ML-r²SCAN+rVV10 gives the thallium gadolinium telluride TlGdTe₄ in P4/nbm, #125 a K0 of 34.9 GPa.

an ML model of the study of adsorption in HSE06 (starting from r²SCAN's structures) predicts that the (331) surface of NbFeOsGa in F-43m has an energy of adsorption of NH₃ from the Heyd–Scuseria–Ernzerhof (HSE06) functional of -1.17 eV.

ML-r²SCAN+rVV10 with HSE06 band edges gives a nitrogen dopant on a selenium site in scandium indium selenide ScInSe₂ in R3m, #160 (remark: further charges may be stable) a (0/-) charge transition level above the VBM of 0.01 eV.

ML-r2SCAN predicts that amorphous Sn74C14Zn12 oxide (remark: a learned potential made the glass) has a low-frequency dielectric constant of 13.8.

ML-r²SCAN+rVV10 gives Pt(111) on ScN(001) (rock salt structure) (remark: this method failed a lab check) an ideal work of separation (W_sep) of 2.27 J/m2.

ML-r2SCAN predicts that AlSn on amorphous HfO2 (remark: a learned potential made the glass; this method failed a lab check) has an effective work function of 3.61 eV.

ML-r2SCAN gives the tungsten silicide W₅Si₆ in I4/mmm, #139 an estimated band-gap energy of 0.00 eV.

ML-r2SCAN predicts that the strontium cobalt ruthenium arsenide Sr₂CoRu₃As₄ in P4̄m2, #115 has an enthalpy of formation of -0.65 eV/atom.

ML-r2SCAN predicts that Sm₂Mg₄RhIr intermetallic in Amm2, #38 has an enthalpy of formation of -0.50 eV/atom.

ML-r2SCAN predicts that the NbCr₂/ZnS (110) interface has a specific interfacial energy of 0.69 J/m2.

ML-HSE06+SOC gives the ZnSeTe (50% Te)/SiGe (87.5% Ge) heterojunction (substrate: AlP₀.₈₁₂₅Sb₀.₁₈₇₅(110)) (remark: this method failed a lab check) a conduction-band edge of Si₀.₁₂₅Ge₀.₈₇₅ above that of ZnSe₀.₅Te₀.₅ of -0.33 eV.

ML-r2SCAN predicts that a neutral Ni vacancy in CaNi2P2 in I4/mmm (Ni-rich) has a defect formation energy of 0.87 eV.

ML-r2SCAN gives sodium bismuth sulfide (NaBiS₂) in Cmme, #67 an electronic contribution to the dielectric constant from r2SCAN of 9.0.

ML-r²SCAN+rVV10 predicts that a neutral Th vacancy in FeTh2Se5 in C2/c (Th-rich) has a defect formation energy of 6.40 eV.

ML-r²SCAN+rVV10 with HSE06 band edges predicts that tetragonal CaZnF₄ (001) on top of rhombohedral GeTe (112̄0) has a valence-band edge of CaZnF₄ above that of GeTe of -5.72 eV.

ML-r²SCAN+rVV10 with HSE06 band edges predicts that rhombohedral CdCN₂ (011̄2) with an orthorhombic IrSi (010) overlayer (remark: this method failed a lab check) has a ΦBn of 1.74 eV.